# Predictions of a model fitted to DFT (not first-principles results)

Crystal & Space group & Case & Functional & Remark & Result \\
\hline
Ca2BiHfO6 & R3 & - & ML-r2SCAN+rVV10 & - & formation energy from the elements -2.8 eV atom⁻¹ \\
Y2Ni4Ga3 & #64 & (010) slab & ML-RPBE & - & nitrogen adsorption energy calculated with the RPBE functional -0.7 eV \\
Ti3MoC4 & R-3m & (01-18) surface & ML-DFT (r2SCAN) & - & E_surf 1.6 J/m2 \\
Ni11V2O16 & #8 & - & ML-r2SCAN+U & without LO-TO splitting & highest phonon wavenumber at q = 0 (without LO–TO splitting) 730 cm-1 \\
Ba5Ga5Sn & #187 & (0001) slab & ML-DFT (r2SCAN) & - & WF 2.4 eV \\
Pm-3m FeRh(100) on P63/mmc WS2(0001) & - & - & ML-r2SCAN+rVV10 & this method failed a lab check & W_sep 1.4 J/m2 \\
TlIrF6 & R-3 & - & ML-DFT (r2SCAN) & without LO-TO splitting & highest phonon wavenumber at q = 0 (without LO–TO splitting) 621 cm-1 \\
RbCdAlF6 & #149 & - & ML-DFT (r2SCAN) & - & mh 19 mₑ \\
Si0.6B0.27Ca0.13O1.73 glass & - & - & ML-r2SCAN with HSE06's shift & a learned potential made the glass; this method failed a lab check & predicted Tauc gap energy ET 7.2 eV \\
calcium ferrite-type SrIn2O4(001) on top of cubic GeTe(100), fit 2 & - & - & ML-r2SCAN+rVV10 with HSE06 band edges & - & band offset VBM(SrIn2O4) − VBM(GeTe) -3.5 eV \\
amorphous Th0.7Er0.3O1.85 on monolayer WS2 & - & - & ML-r2SCAN with hybrid band edges & a learned potential made the glass; this method failed a lab check; 4f levels left out & band offset CBM(Th0.7Er0.3O1.85) − CBM(WS2) 2.7 eV \\
Sr2CdBr6 & C2/m & - & ML-DFT (r2SCAN) & - & predicted E_gap 3.8 eV \\